Estimates from a network trained on simulations (not calculations)

Crystal, Symmetry, System, Method, Remark, Result
Sr₃B₂N₄, #221, N vacancy, ML-HSE06, further charges may be stable, transition level ε(0/−1) measured from the VBM 3.32 eV
NdCdSb2Br10, C2/m, -, ML-r2SCAN+rVV10, -, B0 15.0 GPa
InGaAs (75% In)/ZnCdSe (56.25% Zn) heterojunction grown on InP(001), -, -, ML-HSE06 + spin-orbit coupling, this method failed a lab check, CBO (second layer − the first layer) 0.43 eV
amorphous K83Hf7Zr7La3 oxide, -, -, ML-r2SCAN with HSE06's shift, a learned potential made the glass; this method failed a lab check, estimated Tauc gap 3.39 eV
CuNiP₄, #10, "neutral Ni vacancy, μ_Ni at the Ni-rich limit", ML-r²SCAN, -, E_form 2.38 eV
Ga₈Ni₄Ca, #139, "neutral Ga vacancy, μ_Ga at the Ga-rich limit", ML-r²SCAN, -, E_form 0.76 eV
AlGaBeO₄, #74, "one aluminum and one gallium atom with their lattice sites swapped, charge: 0", ML-r²SCAN, -, formation energy of a pair of neighbouring anti-site defects -0.19 eV
Ga₄CdSb₄Se, #160, Si incorporated on the Ga sublattice, ML-DD-RSH-CAM, further charges may be stable, transition level ε(+1/0) measured from the VBM 0.91 eV
InAu₂AgTe₄, #121, (101) surface, ML-r²SCAN, -, surface energy 0.24 J/m2
Y₃₈S₂₅Se₃₇ glass, -, -, ML-r2SCAN with HSE06's shift, a learned potential made the glass; this method failed a lab check, estimated Tauc gap 2.71 eV
SrPdS2, Cmcm, -, ML-r2SCANh, without LO-TO splitting, highest optical phonon frequency at Γ 346 cm-1
Pt, #225, palladium dissolved at low concentration, ML-r²SCAN, -, heat of solution with respect to the pure elemental solute -0.21 eV